Every entry in this file is a machine-learned estimate of what the listed functional would return, not a calculated or measured result. Some random noise has been added.

Applied to the nearest-neighbour configuration of one Cl atom in an interstitial position and an extra Zn atom between lattice sites in Cu2O (Pn-3m), surrogate HSE06 gives the neutral complex binding energy as 2.1 eV.
Modelling a single Hf atom replacing In and a single C interstitial in adjacent positions in the InP (F-43m) lattice with surrogate HSE06, one finds that the binding energy (cost of moving the two defects far apart, all species neutral) is 2.2 eV.
The pair binding energy (neutral charge states, negative if unbound) for a pair of adjacent defects in zircon, ZrSiO4 comprising the P_Si substitutional defect and the Zn_i defect, according to surrogate HSE06, is about -0.3 eV.
Density functional theory with surrogate HSE06 puts the defect binding energy (pair and separate parts all uncharged, positive means bound) for substitutional S on the O site next to interstitial Al in θ-Al2O3 at -0.64 eV.
With the surrogate HSE06 functional, the defect-pair binding energy for a pair of adjacent defects in zinc-blende BAs comprising Pd at a site normally held by B and one Fe atom in place of a host B atom (remark: all defects neutral) works out to 0.97 eV.
Surrogate HSE06 predicts the neutral-state binding energy for a defect pair in ZnTe with one Ca atom in place of a host Zn atom next to a single Nb interstitial to be 0.3 eV.
Within the surrogate HSE06 approximation, the defect binding energy (pair and separate parts all uncharged, positive means bound) for a complex of substitutional Sb on the O site and the Sr_Al substitutional defect at nearest-neighbour separation in α-Al2O3 takes the value about 2.1 eV.
The surrogate HSE06 functional places the pairing energy (isolated neutral defects minus neutral pair, positive if bound) for Ca on the Cd sublattice next to an extra Hf atom between lattice sites in CdTe (F-43m) at about 0.9 eV.
